Estimated by a model fitted to DFT

[ML-predicted r2SCAN+rVV10] Pm-3m YbHg(110) on P6/mmm NbB2(10-11): work of separation W_sep = 2.3 J m⁻²
[ML-predicted r2SCAN+rVV10] Lu2O3 (100) grown on LaBO3 (101): work of separation W_sep = 1.9 J m⁻²
[ML-predicted r2SCAN+rVV10] ThP (100) grown on CuAl (11-2): work of separation W_sep = 1.8 J m⁻²
[ML-predicted r2SCAN+rVV10] Cr3C (011) grown on Ti6Ge5 (010): work of separation W_sep = 4.9 J m⁻²
[ML-predicted r2SCAN+rVV10] NbGa3 (001) grown on Fe (100): work of separation W_sep = 3.9 J m⁻²
[ML-predicted r2SCAN+rVV10] TmMg (100) grown on Rh (111): work of separation W_sep = 4.4 J m⁻²
[ML-predicted r2SCAN+rVV10] Im-3m K(110) on I4/mcm W2B(101): work of separation W_sep = 1.2 J m⁻²
[ML-predicted r2SCAN+rVV10] LaCu2 (10-11) grown on Au (100): work of separation W_sep = 2.7 J m⁻²
[ML-predicted r2SCAN+rVV10] bcc W (110) grown on YP (100): work of separation W_sep = 2.6 J m⁻²
[ML-predicted r2SCAN+rVV10] Ti5Si3 (10-10) grown on TlI (001) (remark: this method failed a lab check: work of separation): work of separation W_sep = 1.4 J m⁻²
[ML-predicted r2SCAN+rVV10] Al (100) grown on Na2PtO2 (010) (remark: this method failed a lab check: work of separation): work of separation W_sep = 1.1 J m⁻²
[ML-predicted r2SCAN+rVV10] Ag (111) deposited on ReO3 (110) (rhenium trioxide structure) (remark: this method has passed no lab check, and failed one on pairs that react): work of separation W_sep = 0.7 J m⁻²
[ML-predicted r2SCAN+rVV10] I-42m V3S(110) on Pm-3m BaNbO3(110): work of separation W_sep = 1.7 J m⁻²
[ML-predicted r2SCAN+rVV10] PtSn2 (111) grown on Ag (110): work of separation W_sep = 1.8 J m⁻²
[ML-predicted r2SCAN+rVV10] HfSi (210) grown on LaMg3 (100): work of separation W_sep = 2.1 J m⁻²
[ML-predicted r2SCAN+rVV10] I4/mcm Co2B(211) on Cmcm TiSi2(010): work of separation W_sep = 4.2 J m⁻²